# ML estimates for known or invented materials (not calculations)

We ran ML-r2SCAN+rVV10 on a neutral missing cadmium atom (v_Cd) in As3 Cd2 P1 Si2 in C2 (Cd-rich) and found that its E_f is 2.5 eV.